# Output of a DFT surrogate for known or invented materials (not first-principles results)

- Ac6 Ge3 S2 Se1 (space group C2/m), neutral Se-site vacancy (V_Se), selenium-rich environment: ML-r²SCAN E_f 5.01 eV
- Co2FeAl(111) [Fm-3m]/Pd(111) [Fm-3m] interface: ML-r2SCAN+rVV10 (remark: this method failed a lab check) work of interfacial separation 4.50 J/m2
- C1 Zn3 (space group P6322), (10-10)-oriented surface: ML-r²SCAN electron work function 4.12 eV
- Ag1 Ba2 Bi1 O6 (space group P21/c): ML-r²SCAN me* 2.24 m_0
- palladium (space group Pm-3n), dilute Sc dopant: ML-r²SCAN solution enthalpy referenced to the pure solute element -3.71 eV
- Mg3InGa2 (space group P4/mmm): ML-r²SCAN bulk resistivity at room temperature 7.0 μΩ-cm
- As6 Ca2 Fe6 Si1 (space group C2/m): ML-HSE06 predicted energy gap 0.00 eV
- As2 Hf2 Ir1 Os4 (space group I4/mmm): ML-r²SCAN shear modulus of elasticity 95 GPa
- interface between MgB2 and H-terminated diamond(111): ML-r²SCAN interfacial energy 0.70 J/m2
- GaP/ZnxMg1−xSe (x = 0.3125) heterostructure on a (001) ZnSe substrate: ML-HSE06 + spin-orbit coupling (remark: this method failed a lab check) VBO (GaP relative to Zn0.3125Mg0.6875Se) 1.09 eV
- Co2 Pd2 Pt5 (space group P-1): ML-r²SCAN predicted energy gap 0.00 eV
- Ga2 Hf1 Ni1 (space group P42/mmc): ML-r²SCAN shear modulus of elasticity 77 GPa